These notes report only estimates from a machine-learned model of what the named methods would give, not calculations or measurements. Some random noise has been added.

In the case of the Sn(100)/SrO(110) (rock salt structure) junction incorporating S impurities at 1.1e15 cm⁻² (remark: this method failed a lab check: a work of adhesion's change between two substrates), the interfacial work of separation from surrogate r2SCAN+rVV10 is about 1.0 J/m².
The surrogate r2SCAN relaxed separation work (lower of the values for leaving the impurity on the film or on the substrate) for Ru(0001) on OsO2(110) (rutile structure) with 8.3 atoms/nm² of Cl where the two meet (remark: not checked against measurements) is 0.3 J/m2.
Note that the surrogate r2SCAN relaxed separation work for MoO2(-101) (tugarinovite structure) covered first with an amount of B equivalent to 0.23 ML and then with Re(0001) (remark: not checked against measurements) is 2.0 J/m2.
The entry for tetragonal zirconia-type HfO2(001) coated with Rh(001), with 11.0 C atoms per square nanometre at the boundary (remark: not checked against measurements) records the surrogate r2SCAN interfacial work of separation (both surfaces relaxed, impurity retained by the one that binds it more strongly) as 0.6 J/m2.
The surrogate r2SCAN+rVV10 value of the separation energy per unit area (after relaxation, impurity kept on the side that minimizes the energy) for the interface between K(110) and calcium hexaboride-type LaB6(111) containing a sheet density of 6.7e14 Cr atoms per cm² (remark: this method has passed no lab check, and failed one on pairs that react) is 0.9 J/m2.
Surrogate r2SCAN predicts the interfacial work of separation for a layer of Ta(110) on a substrate of rhombohedral trifluoride-type AlF3(10-10) with H impurities at 5.0e14 cm⁻² sandwiched between them (remark: not checked against measurements) to be 0.66 J/m2.
Based on surrogate r2SCAN+rVV10, the work of separation for Sc-ended aluminium diboride-type ScB2(0001) covered first with Cr at 6.3 atoms per nm² and then with Bi(0001) (remark: this method has passed no lab check, and failed one on pairs that react) is estimated at about 2.0 J/m2.
Surrogate r2SCAN puts the relaxed adhesion energy (work per area to split the interface, minimized over which surface keeps the impurity) for Ru(0001) on C54-type TiSi2(010) with N at 0.85 monolayer coverage trapped beneath the film (remark: not checked against measurements) at 1.1 J/m2.
With surrogate r2SCAN, the work of adhesion (energy per area to part the interface into relaxed surfaces, leaving the impurity where the energy is lower) for the interface between Bi(0001) and polar orthorhombic hafnia-type HfO2(110) containing 9.6 C atoms per square nanometre (remark: not checked against measurements) is 0.1 J/m².
Surrogate r2SCAN+rVV10 impurity-modified work of separation for Y(0001) in contact with β-YF3-type YF3(010) across an interface containing an amount of H equivalent to 0.90 ML (remark: this method failed a lab check: a work of adhesion's change between two substrates): 1.1 J/m2.
If you need the work of separation (relaxed separated slabs minus the joined interface, per unit area, with the impurity on its preferred side) for the Cd(0001)/Mo-ended SrMoO3(001) (cubic perovskite structure) stack with an amount of F equivalent to 0.50 ML between the layers (remark: not checked against measurements), surrogate r2SCAN gives 0.2 J/m².
This section concerns Ir(001) on ZrO2(-111) (baddeleyite structure) with N impurities at 6.8e14 cm⁻² where the two meet (remark: this method failed a lab check: a work of adhesion's change between two substrates), whose interfacial work of separation (both surfaces relaxed, impurity retained by the one that binds it more strongly) in surrogate r2SCAN+rVV10 is about 1.1 J/m2.
For an interface holding B at an areal density of 7.5 nm^-2 between Ir(111) and YTaO4(010) (M′-fergusonite structure) (remark: not checked against measurements), the film-substrate work of separation (including relaxation, with the impurity remaining on the surface where it is more stable) expected from surrogate r2SCAN is about 1.6 J/m².
The surrogate r2SCAN+rVV10 value of the relaxed work of adhesion for the Co(0001)/monoclinic tungsten trioxide-type WO3(001) interface with B at a dose of 6.5e14 cm^-2 (remark: this method failed a lab check: a work of adhesion's change between two substrates) is 1.1 J/m2.
The relaxed separation work (lower of the values for leaving the impurity on the film or on the substrate) for the interface between Rh(111) and LiGaO2(010) (β-NaFeO2 structure) containing 8.7 Cl atoms per square nanometre (remark: this method failed a lab check: a work of adhesion's change between two substrates), according to surrogate r2SCAN+rVV10, is about 0.6 J/m².
Result for the RuAl(110)/MnP-type NiGe(011) interface after the addition of 1.3e15 Si atoms per square centimetre (remark: not checked against measurements), surrogate r2SCAN level, relaxed work of separation (impurity left on the energetically preferred surface): about 1.70 J/m2.
Estimated relaxed separation energy per unit area for Cr(110) on Ta-ended TaN(10-12) (tungsten carbide structure) with a sheet density of 5.8e14 H atoms per cm² between them (remark: this method has passed no lab check, and failed one on pairs that react) (surrogate r2SCAN+rVV10): 3.0 J/m².
